Properties predicted by machine learning for possibly hypothetical materials (not simulated directly):

(001) AlTiHf2C surface (space group P4/mmm); ML-DFT (r2SCAN); surface energy per unit area 2.11 J/m²
(01-12) Sb7Te13 surface (space group P-3m1); ML-DFT (r2SCAN); surface energy per unit area 0.21 J/m²
Sc2Ge3As3 (space group Pmmm), (111) surface; ML-DFT (r2SCAN); surface energy per unit area 0.56 J/m²
AgZn4Pd2AuO8 (space group Pmmm), (010) surface; ML-DFT (r2SCAN); surface energy per unit area 1.05 J/m²
(10-14) TiZrC2 surface (space group P63/mmc); ML-DFT (r2SCAN); surface energy per unit area 2.26 J/m²
(150) Ru2ZrSi surface (space group Cmcm); ML-DFT (r2SCAN); surface energy per unit area 2.23 J/m²
(100) AlIrTiV surface (space group F-43m); ML-DFT (r2SCAN); surface energy per unit area 2.52 J/m²
SrAg6Ge2 (space group P4/mmm), (110) surface; ML-DFT (r2SCAN); surface energy per unit area 0.91 J/m²
(201) Ru4HfY3 surface (space group Cmmm); ML-DFT (r2SCAN); surface energy per unit area 1.83 J/m²
(100) Hg2AgY surface (space group P4/mmm); ML-DFT (r2SCAN); surface energy per unit area 0.97 J/m²
(211) SiTe2Br surface (space group Pnma); ML-r2SCAN+rVV10; surface energy per unit area 0.18 J/m²
(015) Li3BO surface (space group Immm); ML-DFT (r2SCAN); surface energy per unit area 0.51 J/m²
(100) BeB2C2 surface (space group Pbcn); ML-DFT (r2SCAN); surface energy per unit area 1.13 J/m²
(010) AlMgSbTe surface (space group Pmm2); ML-DFT (r2SCAN); surface energy per unit area 0.41 J/m²
VPO2F6 (space group P-1), (011) surface; ML-r2SCAN+rVV10; surface energy per unit area 0.15 J/m²
Lu8YCr7O24 (space group P-1), (011) surface; ML-DFT (r2SCAN); surface energy per unit area 1.77 J/m²
(101) Au2PbSnNd2 surface (space group I4/mmm); ML-DFT (r2SCAN); surface energy per unit area 0.93 J/m²
(10-1) Mo2CaBa3O9 surface (space group C2); ML-r2SCAN+U; surface energy per unit area 1.00 J/m²
(111) CuAgY2O4 surface (space group P-4m2); ML-r2SCAN+rVV10; surface energy per unit area 1.07 J/m²
(111) Fe2As surface (space group Pnma); ML-DFT (r2SCAN); surface energy per unit area 0.88 J/m²
(100) Be2GeTe4 surface (space group I-4); ML-r2SCAN+rVV10; surface energy per unit area 0.58 J/m²
CaNb5S8 (space group P4/m), (111) surface; ML-DFT (r2SCAN); surface energy per unit area 0.76 J/m²
Ag2CdGeS4 (space group Pc), (010) surface; ML-r2SCAN+rVV10; surface energy per unit area 0.40 J/m²
(001) Al9Mn3Hf2Ca4 surface (space group C2/m); ML-DFT (r2SCAN); surface energy per unit area 1.14 J/m²
(11-20) SO3 surface (space group P63/m); ML-r2SCAN+U; surface energy per unit area 0.05 J/m²
(310) La5B2O2N4 surface (space group C2/m); ML-DFT (r2SCAN); surface energy per unit area 1.00 J/m²
Zr15GeO32 (space group P1), (111) surface; ML-DFT (r2SCAN); surface energy per unit area 1.18 J/m²
(001) W2Ga2Al2La9K surface (space group I41/amd); ML-DFT (r2SCAN); surface energy per unit area 0.46 J/m²
(001) Pb7Pa2Zr4O25 surface (space group P4/ncc); ML-DFT (r2SCAN); surface energy per unit area 0.76 J/m²
(110) Ga2ZnGeAs4 surface (space group I-42m); ML-r2SCAN+rVV10; surface energy per unit area 0.85 J/m²
Cs2PtGe2 (space group Cmcm), (111) surface; ML-r2SCAN+rVV10; surface energy per unit area 0.34 J/m²
(100) Nb2Cu3N3S surface (space group Amm2); ML-DFT (r2SCAN); surface energy per unit area 0.88 J/m²